Source of all values: a machine-learned model estimating the named method's output, not calculations or measurements. Some random noise has been added.

Density functional theory with ML-HSE06 puts the binding energy (drop in energy from two distant neutral defects to one neutral pair) for the Cr_Te substitutional defect with the platinum-on-Te substitution as its nearest neighbour in ML molybdenum ditelluride at 1.2 eV.
Next is an interstitial Au atom adjacent to Si replacing N (Au_i–Si_N) in alpha-GaN, where ML-HSE06 puts the pair binding energy for neutral pair from neutral constituents (> 0 is attractive) at 1.2 eV.
For the interface segregation energy (lowest-energy interface site minus semiconductor bulk site) for platinum at an interstitial site sitting between the Yb3Ge5 film and the germanium(001) surface (remark: an idealized interface), the ML-r2SCAN value is -3.41 eV.
The ML-r²SCAN+rVV10 number for the relaxed separation energy per unit area of hafnium(0001) bonded to Hf-terminated hafnium diboride (0001) with a sheet density of 6.7e14 silicon atoms per cm² in between (remark: this method has passed no lab check, and failed one on pairs that react) is 4.0 J/m².
In the case of the sulfur-gold pair (S(C)–Au(Si)) in 4H-carborundum, the E_b (energy cost of separating the pair) for neutral defects from ML-HSE06 is 4.0 eV.
The pair binding energy for neutral defects (positive if bound) obtained with ML-HSE06 for the v_Ca-Cl_F associate in CaF2 (Fm-3m, no. 225) is 1.70 eV.
Q: What is the ML-r2SCAN segregation energy (negative when the best interface site is more stable than a site inside the semiconductor) for an interstitial titanium atom where amorphous Sc0.9Al0.1O1.5 meets silicon(001) (remark: an idealized interface; a learned potential made the glass)? A: -3.06 eV.
With the ML-HSE06 functional, the binding energy (positive if they attract) (between neutral defects) for N on Si's site next to interstitial Cr in diamond cubic Si (Fd-3m) works out to 1.7 eV.
For a complex of bromine on a lattice site and silicon on a lattice site (Br_{Ge}–Si_{Ge}) in diamond-cubic Ge, the E_bind for neutral defects (> 0 is attractive) at the ML-HSE06 level of theory is about 0.2 eV.
The binding energy of the complex for neutral defects (positive if bound) for W in an interstitial position next to a Mn atom occupying an Al lattice site in alpha-alumina (R$\bar{3}$c), according to ML-HSE06, is 3.8 eV.
For one gallium atom in place of a host Si atom at the interface of silicon(111) with an overlayer of tantalum nitride (rock salt) (remark: an idealized interface), we find the ML-r2SCAN dopant segregation energy (best interface site relative to the semiconductor interior, negative if the interface is preferred) to be -1.1 eV.
This section concerns aluminum on silicon(111) with the As_Si substitutional defect at the interface (remark: an idealized interface), whose interface segregation energy (referenced to the dopant inside the semiconductor, negative if the best interface site attracts it) in ML-r2SCAN is -0.7 eV.
The table lists the ML-r2SCAN best-site segregation energy (interface minus semiconductor interior) for one gold atom in an interstitial position at the junction of Sr5Ge3 and SiGe(001) (remark: an idealized interface) as about -3.4 eV.
In this work, the binding energy for neutral defects (> 0 is attractive) for a vacancy of In next to Ag on Ga's site in CuAu-I ordered InGaAs2 (P-4m2, an ordered alloy) at the ML-HSE06 level is 0.1 eV.
Entry for the Zr–H complex (Zrᵢ–H_O) in alpha-Al₂O₃: ML-HSE06 binding energy (positive if they attract) (between neutral defects) = 2.14 eV.
[ML-r2SCAN] The segregation energy (final minus initial energy as the dopant leaves the semiconductor interior for the best interface site) for an extra chlorine atom between lattice sites at the interface of TaCr2 (relaxed from COD 1527318) on silicon(111) (remark: an idealized interface) is about -2.2 eV.
Our ML-r2SCAN estimate of the interface segregation energy (referenced to the dopant inside the semiconductor, negative if the best interface site attracts it) for a single aluminum interstitial at the interface of silicon(001) with an overlayer of lanthanum tristannide (remark: an idealized interface) is about -2.1 eV.
